Q: What does ML-r2SCAN+rVV10 with HSE06 band edges give for a Mg$_{2}$Sn (110)/CsGeI$_{3}$ (11-20) stack?
A: The VBM of the film relative to the substrate is 0.77 eV.

Task: estimate the ML-r²SCAN result for amorphous Ni$_{0.58}$P$_{0.25}$Co$_{0.17}$ (remark: a learned potential made the glass).
Answer: density 7.92 g/cc

Task: estimate the ML model of a dielectric-dependent hybrid+SOC result for β-Lu2O3/β-AlGaO3 on β-Al0.5Ga1.5O3(001) (remark: this method failed a lab check).
Answer: VBM of the first layer relative to the second layer 0.78 eV

Q: What does ML-r2SCAN with HSE06 band edges give for carbon incorporated on the antimony sublattice (CSb) in NbRuSb (F-43m) (at the allowed chemical potentials that minimize its formation energy) (remark: further charges may be stable)?
A: The E$_{form}$ (E$_{F}$ at midgap) is 5.67 eV.

Task: estimate the ML-r2SCAN with HSE06's shift result for amorphous Te$_{0.79}$As$_{0.21}$ (remark: a learned potential made the glass; this method failed a lab check).
Answer: estimated optical band gap (Tauc) 0.59 eV

Task: estimate the ML-r2SCAN with HSE06 band edges result for NiP3 on 4H-SiC(000-1) (remark: this method failed a lab check).
Answer: n-type Schottky barrier height 1.13 eV

Task: estimate the ML-r2SCAN+rVV10 result for Pnma NiGe(001) on Cmcm Zr3AlN(021) (remark: this method failed a lab check).
Answer: ideal work of separation 3.37 J m⁻²

Q: What does ML-r2SCAN with HSE06 band edges give for MgRh on diamond(110) (remark: this method failed a lab check)?
A: The n-type Schottky barrier height is 4.16 eV.

Task: estimate the ML-DD-RSH-CAM result for O vacancy in Cr2O3 (Pna21) (remark: further charges may be stable).
Answer: ε(+1/0) − E$_{v}$ 2.37 eV

Q: What does ML-r2SCAN+rVV10 with HSE06 band edges give for niobium incorporated on the phosphorus sublattice (NbP) in Ba$_{2}$MgP$_{2}$ (Ibam) (at the allowed chemical potentials that minimize its formation energy) (remark: further charges may be stable)?
A: The E$_{form}$ (E$_{F}$ at midgap) is 2.64 eV.

Task: estimate the ML-r²SCAN result for a neutral O vacancy in Sr3Nb4O12 (Im-3) (O-rich).
Answer: formation energy E$_{f}$ 6.58 eV

Task: estimate the ML-r2SCAN with HSE06 band edges result for the GdB$_{2}$/Ge (111) metal-semiconductor junction (remark: this method failed a lab check; 4f levels left out).
Answer: n-type Schottky barrier height 0.46 eV

Task: estimate the ML-r2SCAN and r2SCAN+rVV10 result for Ba$_{3}$Ca$_{4}$MgP$_{2}$S$_{5}$ (P-1).
Answer: ε$_{inf}$ 5.49

Task: estimate the ML-PBEsol result for the (10-1) facet of Ca$_{2}$YNbO$_{6}$ (P2$_{1}$/c).
Answer: ionization potential (IP) 5.69 eV

Task: estimate the ML-r2SCAN with HSE06 band edges result for carbon incorporated on the nitrogen sublattice (CN) in GaAlN$_{2}$ (Pmc2$_{1}$) (at the allowed chemical potentials that minimize its formation energy) (remark: further charges may be stable).
Answer: E$_{form}$ (E$_{F}$ at midgap) 2.45 eV

Q: What does ML-r²SCAN give for Ba12HfNiMo5Pt5 (P4/nmm)?
A: The resistivity ρ at 300 K is 85 micro-ohm cm.